* orthorhombic Li2PdO2(001) covered by cubic CdF2(111): ML-r2SCAN+rVV10 (remark: this method failed a lab check) work per unit area to separate the interface into two free surfaces 0.90 J/m²
* cubic CaO(100) covered by orthorhombic AlGaN2(010) [wurtzite (10-10)]: ML-r2SCAN+rVV10 (remark: this method failed a lab check) work per unit area to separate the interface into two free surfaces 1.05 J/m²
* cubic Mg2Sn(111) covered by rhombohedral Ca2AsI(0001): ML-r2SCAN+rVV10 (remark: this method failed a lab check) work per unit area to separate the interface into two free surfaces 0.22 J/m²
* Fm-3m BaS(100) on Pn-3m SiC2N4(100), fit 2: ML-r2SCAN+rVV10 (remark: this method failed a lab check) work per unit area to separate the interface into two free surfaces 0.91 J/m²
* cubic Au(111) covered by orthorhombic Cu3Ge(100): ML-r2SCAN+rVV10 (remark: this method failed a lab check) work per unit area to separate the interface into two free surfaces 2.31 J/m²
* hexagonal Ru(0001) covered by orthorhombic Ru2Si(001), fit 3: ML-r2SCAN+rVV10 (remark: this method failed a lab check) work per unit area to separate the interface into two free surfaces 4.95 J/m²
* cubic CdF2(111) covered by orthorhombic AgCuS(001): ML-r2SCAN+rVV10 (remark: this method failed a lab check) work per unit area to separate the interface into two free surfaces 0.54 J/m²
* P213 PtAl(110) on R-3m CdCl2(0001): ML-r2SCAN+rVV10 (remark: this method failed a lab check) work per unit area to separate the interface into two free surfaces 0.29 J/m²
* hexagonal Ba4Ta2O9(0001) covered by cubic HfO2(111): ML-r2SCAN+rVV10 (remark: this method failed a lab check) work per unit area to separate the interface into two free surfaces 0.26 J/m²
* rhombohedral RbPrSe2(10-14) covered by orthorhombic LaGaO3(100): ML-r2SCAN+rVV10 (remark: this method failed a lab check) work per unit area to separate the interface into two free surfaces 0.81 J/m²
* Pnnm FeP2(010) on P-31m Ta2N(0001): ML-r2SCAN+rVV10 (remark: this method failed a lab check) work per unit area to separate the interface into two free surfaces 4.46 J/m²
* orthorhombic Al2TiO5(010) covered by monoclinic Ni3Sn4(100): ML-r2SCAN+rVV10 (remark: this method failed a lab check) work per unit area to separate the interface into two free surfaces 1.09 J/m²
* Pm-3m CoAl(110) on Fd-3m Si(111), fit 2: ML-r2SCAN+rVV10 (remark: this method failed a lab check) work per unit area to separate the interface into two free surfaces 3.14 J/m²
* rhombohedral RbLuO2(0001) covered by tetragonal TiAlN2(001) [rock salt (100)]: ML-r2SCAN+rVV10 (remark: this method failed a lab check) work per unit area to separate the interface into two free surfaces 0.24 J/m²
* hexagonal MoSe2(0001) covered by cubic Cs2GeF6(111): ML-r2SCAN+rVV10 (remark: this method failed a lab check) work per unit area to separate the interface into two free surfaces 0.21 J/m²
* C2/m Sr2Ru3O10(110) on P3121 AlPO4(10-10): ML-r2SCAN+rVV10 (remark: this method failed a lab check) work per unit area to separate the interface into two free surfaces 1.04 J/m²
* trigonal ZrS2(0001) covered by tetragonal In(101): ML-r2SCAN+rVV10 (remark: this method failed a lab check) work per unit area to separate the interface into two free surfaces 0.52 J/m²
* SnSe(100) [Pnma] covered by tetragonal MgF2(101): ML-r2SCAN+rVV10 (remark: this method failed a lab check) work per unit area to separate the interface into two free surfaces 0.26 J/m²
* hexagonal MoTe2(0001) covered by monoclinic ScAl3N4(010) [wurtzite (11-20)]: ML-r2SCAN+rVV10 (remark: this method failed a lab check) work per unit area to separate the interface into two free surfaces 0.44 J/m²
* orthorhombic LaYO3(100) covered by monoclinic TiO(001): ML-r2SCAN+rVV10 (remark: this method failed a lab check) work per unit area to separate the interface into two free surfaces 1.95 J/m²
* hexagonal BN(0001) covered by monoclinic Bi2Ti4O11(20-1): ML-r2SCAN+rVV10 (remark: this method failed a lab check) work per unit area to separate the interface into two free surfaces 0.28 J/m²
* hexagonal TiB2(10-12) covered by hexagonal NbSe2(0001): ML-r2SCAN+rVV10 (remark: this method failed a lab check) work per unit area to separate the interface into two free surfaces 2.24 J/m²
* orthorhombic YGe(001) covered by cubic SrF2(111): ML-r2SCAN+rVV10 (remark: this method failed a lab check) work per unit area to separate the interface into two free surfaces 0.80 J/m²
* Im-3m V(110) on Pnma CaSnO3(010): ML-r2SCAN+rVV10 (remark: this method failed a lab check) work per unit area to separate the interface into two free surfaces 4.18 J/m²